Estimates from a network trained on simulations for known or invented materials (not simulated directly)

Task: estimate the ML-r2SCAN with HSE06's shift result for a-Y0.94Ge0.06O1.53 (remark: a learned potential made the glass; this method failed a lab check).
Answer: estimated Eg (Tauc) 5.07 eV

Q: What does ML-DFT-r2SCAN give for SrCuF6 [P-1, #2]?
A: The hole effective mass mp* is 5.9 m0.

Q: What does ML-DFT-r2SCAN give for Hg3Se2 [I4/mmm, #139]?
A: The ρ(300 K) is 55 μΩ·cm.

Q: What does ML-r2SCAN+rVV10 with HSE06 band edges give for orthorhombic K2PtS2(011) contacted by cubic FeCo(110) (remark: this method failed a lab check)?
A: The Ec − EF at the interface is 0.72 eV.

Q: What does ML-DFT-r2SCAN give for a neutral Al vacancy in La3Al5O12 [Ia-3d] (Al-rich)?
A: The energy of formation is 11.87 eV.

Task: estimate the ML-DFT-HSE06 result for ordered Sn0.5Ge0.5O [Cc, #9].
Answer: estimated E_gap 1.55 eV

Task: estimate the ML-HSE06 with spin–orbit coupling result for the CdS/GaSb0.5As0.5 interface, pseudomorphic on InP(001) (remark: this method failed a lab check).
Answer: hole barrier from the first layer into the second layer -1.75 eV

Q: What does ML-r2SCAN+rVV10 give for the (011) surface plane of YScTe3 [Fddd, #70]?
A: The γ_surf is 0.55 J/m^2.